| compound | symmetry | method | remark | result |
|---|---|---|---|---|
| single-layer ZrS2/Cd(0001) | - | ML-r2SCAN+rVV10 with HSE06 band edges | this method failed a lab check | barrier height Φ_Bn 0.27 eV |
| Li in contact with c-BN(110) | - | ML-r2SCAN with HSE06 band edges | this method failed a lab check | barrier height Φ_Bn 1.91 eV |
| CuRhAsO6 | P-31c | ML-r2SCAN+U | - | predicted band-gap energy 0.00 eV |
| interface of GaPSb (Sb fraction 0.6875) with In0.8125Ga0.1875As0.625P0.375 (substrate: In0.3125Al0.6875As(001)) | - | ML-HSE06 with spin–orbit coupling | this method failed a lab check | valence band discontinuity ΔE_v (positive if higher in GaP0.3125Sb0.6875) 0.60 eV |